Properties predicted by machine learning for known or invented materials (not first-principles results):

Calculations on HfOs/Si(110), with H segregated at the interface with ML-r²SCAN yield an interface energy of 0.9 J/m².
With ML-r²SCAN, we obtain for Si<sub>2</sub>N<sub>3</sub>H (Cmc2<sub>1</sub>) a mean electron mass of 0.5 m_e.
Calculations on K<sub>3</sub>Sb<sub>2</sub>Cl<sub>9</sub> (P-3m1) with ML-HSE06 yield a predicted band gap of 2.9 eV.
With ML-r²SCAN with HSE06 band edges, we obtain for Ag<sub>Al</sub> in AlC<sub>2</sub>P (P-1) (under the most favorable growth conditions for the defect) (remark: further charges may be stable) a formation energy with Fermi level in mid gap of 4.0 eV.
With ML-r²SCAN, we obtain for InY<sub>7</sub>Na<sub>8</sub>O<sub>16</sub> (P1) a mean lattice thermal conductivity with one isotope of each element at 300 K by the Boltzmann equation in r2SCAN of 4 W/(m K).
With ML-HSE06, we obtain for Ca3Ga2Ge3O12 (P-1) an electronic permittivity of 3.3.
Calculations on the (01-12) surface of Rh3ZnGa2 (P-3m1) with ML-r²SCAN yield a work function of 4.8 eV.
With ML-r²SCAN+rVV10, we obtain for Li<sub>2</sub>CeP<sub>2</sub>(0001)/RbHoSe<sub>2</sub>(0001) (remark: this method failed a lab check) a work of separation of 0.3 J/m².
With ML-r²SCAN, we obtain for Mo<sub>2</sub>LaRbO<sub>8</sub>(001) (C2/c) an ionization energy of 7.1 eV.
Calculations on amorphous Hf59Al32Sr9 oxide with ML-r²SCAN (remark: a learned potential made the glass) yield a static dielectric constant of 15.
With ML-HSE06 + SOC, we obtain for the interface of In<sub>0.125</sub>Ga<sub>0.875</sub>As<sub>0.125</sub>Sb<sub>0.875</sub> with Al<sub>0.0625</sub>Ga<sub>0.9375</sub>Sb grown on GaSb(110) (remark: this method failed a lab check) an electron barrier from the first layer into the second of 0.3 eV.
Calculations on SnAs2O7 (P21/c) with ML-r²SCAN yield a predicted band gap of 3.6 eV.
With ML-r²SCAN, we obtain for BiPd<sub>6</sub>Tm(100) (Fm-3m) a surface energy of 1.4 J/m2.
Calculations on InRu<sub>4</sub>Ge<sub>3</sub>(100) (Pmmm) with ML-RPBE yield an adsorption energy of S by RPBE of -1.0 eV.
With ML-r²SCAN+rVV10 with HSE06 band edges, we obtain for the BaGeF<sub>6</sub>(01-12)/hexagonal MoS<sub>2</sub>(0001) heterointerface a valence offset (film less substrate) of -4.8 eV.
With ML-r²SCAN+rVV10, we obtain for Ru(0001) on BaO(001) (rock salt structure) (remark: this method failed a lab check) a work of separation of 1.0 J/m².
Calculations on Te on Sb's site in BaLaSbTe (R3m) with ML-HSE06 (remark: further charges may be stable) yield a transition level above valence band (+1/0) of 0.8 eV.
With ML-r²SCAN, we obtain for a single Ir ↔ Pd site swap in PdIr<sub>2</sub>Mg<sub>6</sub> (P-3m1) (charge: 0) an energy to exchange two nearby atoms of 0.1 eV.
With ML-HSE06, on the structure from r²SCAN+rVV10, we obtain for Dy<sub>2</sub>CoGe<sub>6</sub>Rh<sub>2</sub>Se<sub>13</sub> (P2<sub>1</sub>) an electronic permittivity in HSE06 of 12.
Calculations on the (023) surface of SrCa3La4Ge4Au4 (Pm) with ML-r²SCAN yield a surface energy of 0.8 J/m2.
With ML-r²SCAN, we obtain for melt-quenched amorphous Al<sub>2</sub>O<sub>3</sub>–SrO–SiO<sub>2</sub> (21.2 mol% Al<sub>2</sub>O<sub>3</sub>, 40 mol% SrO, 38.8 mol% SiO<sub>2</sub>) (remark: a learned potential made the glass) a formation energy of -3.2 eV/atom.
Calculations on CuSO<sub>3</sub>·3H<sub>2</sub>O (P2<sub>1</sub>/c) with ML-r²SCAN+U+rVV10 yield a hole mass of 12 m_e.
With ML-r²SCAN+rVV10 with HSE06 band edges, we obtain for Rb<sub>2</sub>TeCl<sub>6</sub>(111) contacted by CoSi<sub>2</sub>(111) (remark: this method failed a lab check) an electron barrier of 1.1 eV.
Calculations on interstitial I in H12I3Br3N2 (P2/m) with ML-HSE06 (remark: further charges may be stable) yield a transition level above valence band (0/-1) of 1.5 eV.